| crystal | symmetry | system | method | remark | result |
|---|---|---|---|---|---|
| amorphous aluminum niobium magnesium hafnium oxide (Nb/(Al+Nb+Mg+Hf) = 0.28, Mg/(Al+Nb+Mg+Hf) = 0.14, Hf/(Al+Nb+Mg+Hf) = 0.1) | - | - | ML-r2SCAN+rVV10 | a learned potential made the glass | E 124 GPa |
| Si₂N₂O(110) [Cmc2₁]/AlN(10-10) [P6₃mc] junction, coincidence cell 4 | - | - | ML-r2SCAN+rVV10 | this method failed a lab check | W_sep 2.89 J/m^2 |
| ordered W₀.₅Mo₀.₅Se₂ | No. 187 | Nb_W | ML-HSE06 hybrid DFT | further charges may be stable | (0/-) acceptor level above the valence band 0.11 eV |
| amorphous Si61Zr29Al10 oxynitride with 8% N | - | - | ML-r2SCAN meta-GGA | a learned potential made the glass | per-atom formation energy -2.91 eV per atom |
| RuO₂(100) [P4₂/mnm]/Si₃Ge(210) [P-4m2] [diamond structure (310)] junction | - | - | ML-r2SCAN+rVV10 | this method failed a lab check | W_sep 3.12 J/m^2 |
| intermetallic CrBaAl₂ | No. 225 | - | ML-r2SCAN meta-GGA | - | plasma energy ħω_p 3.48 eV |
| WN(10-10) [P-6m2]/Cu₃NbSe₄(100) [P-43m] junction | - | - | ML-r2SCAN+rVV10 | this method failed a lab check | W_sep 0.70 J/m^2 |
| Ba₂Rh₅ZnSi₂ (barium rhodium zinc silicide) | No. 127 | - | ML-r2SCAN meta-GGA | - | plasma energy ħω_p 3.03 eV |
| PbZrO3/LaScO3 on PrScO3(001) | - | - | an ML model of a dielectric-dependent hybrid with spin–orbit coupling | this method failed a lab check | conduction band step from PbZrO₃ to LaScO₃ 1.99 eV |
| Ba3CaIr2O9 | P-3m1 | - | ML-r2SCAN meta-GGA | without LO-TO splitting | highest phonon wavenumber at q = 0 (without LO–TO splitting) 744 1/cm |
| CaSc8Hg3Se16 | I-42m | at 300 K | ML-r2SCAN meta-GGA | - | κL (isotopically pure) 1.14 W/(m·K) |
| Sr₄Sc₄SbSe₂S₄ | No. 4 | - | ML-r2SCAN+rVV10 | - | plasma energy ħω_p 1.94 eV |
| Au(001)/rock salt-structured LiF(001) interface | - | - | ML-r2SCAN+rVV10 with HSE06 band edges | - | n-type Schottky barrier height 6.55 eV |
| FeCo/a-SiO₂ interface | - | - | ML-r2SCAN meta-GGA | a learned potential made the glass | unrelaxed W_sep 1.26 J/m^2 |
| bilayer MgCl2 | - | - | ML-r2SCAN+rVV10 | this method failed a lab check | work of separation W_sep 0.168 J/m^2 |
| HfIn3Ga3CuAu8 | Pmmn | - | ML-r2SCAN meta-GGA | - | estimated band-gap energy 0.00 eV |